Predictions of a model fitted to DFT for known or invented materials:

crystal  space group  theory  mean electron mass [electron masses]
Ba2 Mo1 O6 Y1  C2/m  ML-r2SCAN+U  0.93